# Predictions of a model fitted to DFT

Q: What does ML-r2SCAN give for the (102) surface of La2PdAg2 (I-42m)?
A: The γ_surf is 0.86 J/m^2.

Task: estimate the ML-r2SCAN result for a manganese electrode on amorphous silica (remark: a learned potential made the glass; this method failed a lab check).
Answer: EWF 4.25 eV

Q: What does ML-HSE06 give for magnesium potassium phosphate (No. 33)?
A: The predicted energy band gap is 6.45 eV.

Task: estimate the ML-r2SCAN result for a crystalline CdRh electrode on amorphous hafnium silicate (remark: a learned potential made the glass).
Answer: rigid work of separation 0.73 J/m^2

Task: estimate the ML-r2SCAN result for a film of Sc2Pt on germanium(110).
Answer: interfacial energy γ -0.29 J/m^2

Q: What does ML-r2SCAN+rVV10 with HSE06 band edges give for nickel monoboride (010) [Cmcm] on a zinc orthostannate (101) [Imma] [spinel (111)] substrate (remark: this method failed a lab check)?
A: The Schottky barrier to the conduction band is 0.51 eV.

Q: What does ML-HSE06+SOC give for the Ga0.5In0.5As/zinc selenide heterojunction, coherently strained to (001)-oriented InP (remark: this method failed a lab check)?
A: The valence band offset Ev(In0.5Ga0.5As) − Ev(ZnSe) is 0.71 eV.

Q: What does ML-r2SCAN+rVV10 give for a-Hf0.35Si0.34B0.23W0.08O1.965 (remark: a learned potential made the glass)?
A: The density is 4.87 g/cm³.

Task: estimate the ML model of a dielectric-dependent hybrid+SOC result for the β-Ga1.25Al0.75O3/β-AlGaO3 heterojunction, coherently strained to (010)-oriented β-Al0.25Ga1.75O3 (remark: this method failed a lab check).
Answer: conduction band offset Ec(β-AlGaO3) − Ec(β-Al0.75Ga1.25O3) 0.31 eV

Q: What does ML-r2SCAN+rVV10 give for Cr4Bi2AsN2 (No. 12)?
A: The bulk modulus B0 is 63 GPa.

Q: What does ML-r2SCAN give for a largely disordered Sn3Ba electrode on amorphous hafnium oxide (remark: a learned potential made the glass; this method failed a lab check)?
A: The EWF is 3.52 eV.

Q: What does ML-r2SCAN+U give for the Sr3W2O7 (10-14) surface (No. 167) (from the bulk band edges)?
A: The valence band maximum below the vacuum level is 3.06 eV.

Q: What does ML-r2SCAN+rVV10 give for a platinum diarsenide (110) [Pa-3]/yttrium scandate (110) [Pnma] junction (remark: this method failed a lab check)?
A: The ideal work of separation is 1.16 J/m^2.

Task: estimate the ML-r2SCAN+rVV10 result for Cs2Na6Ag2H3I7 (No. 1).
Answer: predicted energy band gap 3.40 eV

Q: What does ML-r2SCAN give for Mg3Ir on amorphous HfO2 with 2 O/nm² between them (remark: a learned potential made the glass; this method failed a lab check)?
A: The EWF is 3.50 eV.

Q: What does ML-r2SCAN with HSE06 band edges give for a film of pentaniobium trisilicide on 4H-SiC(000-1) (remark: this method failed a lab check)?
A: The Schottky barrier to the conduction band is 1.45 eV.

Task: estimate the ML-r2SCAN result for MgHf8N4 (No. 87).
Answer: predicted energy band gap 0.00 eV

Q: What does ML-r2SCAN give for RbCrO2 (No. 194)?
A: The isotope-pure κph at T = 300 K, averaged over directions (BTE, r2SCAN) is 18.9 W/m-K.

Q: What does an ML model of the study of a defect (r2SCAN, against HSE06's band edges, with one trapped carrier's self-interaction removed) give for the point defect Ca_i in Bi2Si2O7 (No. 12) (remark: further charges may be stable)?
A: The defect formation energy for a midgap Fermi level, minimized over the allowed atomic chemical potentials is 1.93 eV.

Q: What does ML-RPBE give for the Ca3Pd4Sn2 (112) surface (No. 107)?
A: The RPBE adsorption energy of H is -0.35 eV.

Task: estimate the ML-r2SCAN+rVV10 result for 1L-SnSe on a zirconium nitride (100) electrode.
Answer: unrelaxed W_sep 1.34 J/m^2

Q: What does ML-r2SCAN give for sodium tetrahydridogallate (No. 88)?
A: The formation energy is -0.15 eV per atom.

Task: estimate the ML-HSE06 on a learned potential's paths result for oxygen vacancy diffusion in La2Ti5O13 (No. 5) (ion charge: 2, path: the easiest).
Answer: E_mig 0.63 eV

Q: What does ML-RPBE give for the vanadium diantimonide (10-1) surface (No. 12)?
A: The RPBE adsorption energy of N is 0.51 eV.